# ML estimates for real and hypothetical materials (not first-principles results)

[ML-r2SCAN+rVV10 with HSE06 band edges] TiS3(001) (P2_1/m)/MoSe2(0001) (P6_3/mmc) interface: valence band offset (film relative to the substrate) = -0.5 eV
[ML-r2SCAN with HSE06 band edges] potassium metaphosphate (KPO3) (space group P2_1/c, No. 14), N_{O} defect (remark: further charges may be stable): (0/−1) charge transition level above the VBM = 2.7 eV
[ML-r2SCAN] film of LaSi on InAlAs2(001): specific interface energy γ_i = -0.7 J/m^2
[ML-r2SCAN+rVV10] amorphous Ni72Hf28 oxide (remark: a learned potential made the glass): density ρ = 7.4 g/cm³
[ML-r2SCAN] Al6Ni5O14 (space group Pmma, No. 51), Ni_Al–Al_Ni double antisite, charge: 0: total energy change on exchanging the positions of two nearby atoms = 0.5 eV
[ML-r2SCAN+rVV10] antimony (Sb) (space group R-3m, No. 166), dilute Si dopant: heat of solution with respect to the pure elemental solute = 0.7 eV
[ML-r2SCAN] Cd2O8Ti3 (space group P4_332, No. 212), Ti_Cd–Cd_Ti double antisite, charge: 0: total energy change on exchanging the positions of two nearby atoms = 1.6 eV
[ML-r2SCAN with HSE06 band edges] PtSi on 4H-SiC(0001) (remark: this method failed a lab check): n-type Schottky barrier = 1.8 eV
[ML-r2SCAN+rVV10] Ca2DyPO6 (space group P21/c) (remark: without LO-TO splitting): highest optical phonon frequency at Γ = 856 cm⁻¹
[ML-r2SCAN] Ag4Ir5Pt6 (space group P-3m1, No. 164): predicted energy band gap = 0.0 eV
[ML-r2SCAN+rVV10 with HSE06 band edges] Cu2SiTe4Zn (space group I-42m, No. 121), B_{Si} defect, growth conditions most conducive to defect formation (remark: further charges may be stable): ΔH_f (E_F = E_VBM + E_g/2) = 0.8 eV
[ML-r2SCAN+U] CaIrO6Zr (space group P-31c, No. 163): high-frequency dielectric constant = 5.8
[ML-r2SCAN+rVV10] amorphous Sb6Si69Te25 (remark: a learned potential made the glass): density ρ = 3.8 g/cm³
[ML-r2SCAN] Ge2Ti3 (space group Pm, No. 6): orientation-averaged linear expansion coefficient α(300 K) = 9 ppm/°C
[ML-r2SCAN+rVV10] Y(0001) on orthorhombic perovskite-structured LaScO3(100) (remark: this method failed a lab check): ideal work of separation = 1.9 J/m^2
[ML-r2SCAN] amorphous Fe49Al19Mg17Y15 oxynitride with 63% N (remark: a learned potential made the glass): static dielectric constant = 16
[ML-r2SCAN+rVV10] film of CsF(110) (Fm-3m) on La(0001) (P6_3/mmc) (remark: this method failed a lab check): ideal work of separation = 0.8 J/m^2
[ML-r2SCAN] Co3O8Sr2 (space group R-3m, No. 166) (remark: without LO-TO splitting): highest optical phonon frequency at Γ = 639 cm⁻¹
[ML-r2SCAN+U] GdLaNb2O7 (space group Fd-3m, No. 227): CBM effective mass = 1.3 mₑ
[ML-r2SCAN+rVV10 with HSE06 band edges] Im-3m Nb(110) on Fm-3m Na2Te(110), fit 2 (remark: this method failed a lab check): n-type Schottky barrier = 0.2 eV
[ML-r2SCAN+rVV10] AgCuIn2Te2Se2 (space group C2): Tr(κ_L)/3 of the isotopically pure material at room temperature (BTE, r2SCAN functional) = 1.9 W/(m K)
[ML-r2SCAN+rVV10 with HSE06 band edges] K2Pt(110) (Fm-3m)/MgGeP2(001) (I-42d) interface: valence band offset (film relative to the substrate) = -0.3 eV
[ML-r2SCAN+rVV10 with HSE06 band edges] ML MoSe2/Ta2Se (remark: this method failed a lab check): n-type Schottky barrier = 0.3 eV
[ML-r2SCAN+U] Ba4FeNa8NbNi2O16 (space group Cmmm, No. 65), temp. 300 K: k_L (no isotope scattering) = 2.5 W/(m K)
[ML-HSE06 with spin-orbit coupling where it matters, averaged at 300 K, over all directions] AlCoO6Te (space group Cm, No. 8): HSE06 mean hole effective mass m_h* = 3.0 mₑ
[ML-r2SCAN with hybrid band edges] Ti0.8Y0.2O1.9 deposited on InAs (remark: a learned potential made the glass; this method failed a lab check): conduction band offset (insulator relative to the semiconductor) = 2.2 eV
[ML-r2SCAN] AgIr3(11-20) (space group P6_3mc, No. 186): E_surf = 2.1 J/m^2
[ML-r2SCAN+rVV10] C3H6BrLiN2 (space group P2_1/c, No. 14): effective mass (holes) = 6 mₑ
[ML-r2SCAN+rVV10 with HSE06 band edges] Fm-3m LiF(100) on Pnma MoO3(100): valence band offset (film relative to the substrate) = 0.4 eV
[ML-r2SCAN+rVV10 with HSE06 band edges] ML MoSSe (S side down)/MoSi2(110) (remark: this method failed a lab check): n-type Schottky barrier = 0.4 eV
[ML-r2SCAN, from the Fermi surface] GeIn3S4 (space group I-43m, No. 217): mean plasma frequency = 2.9 eV
[ML-r2SCAN+rVV10 with HSE06 band edges] PtSi(100) (Pnma)/InP(110) (F-43m) interface (remark: this method failed a lab check): n-type Schottky barrier = 0.5 eV